At the ML-r²SCAN+U level, VZrBO<sub>6</sub> (P4<sub>2</sub>nm, tetragonal) (remark: without LO-TO splitting) shows a highest zone-center phonon of 1019 cm-1.

According to ML-HSE06 hybrid DFT, C9H12N4O2S (I222) (remark: without LO-TO splitting) has a highest zone-center phonon of 3386 cm-1.

At the ML-r²SCAN+rVV10 level, BaGa<sub>2</sub>N<sub>2</sub>H<sub>10</sub> (C2, monoclinic) (remark: without LO-TO splitting) shows a highest zone-center phonon of 3526 cm-1.

At the ML-r2SCAN meta-GGA level, Sb<sub>14</sub>Mo<sub>5</sub>O<sub>36</sub> (C2, monoclinic) (remark: without LO-TO splitting) shows a highest zone-center phonon of 960 cm-1.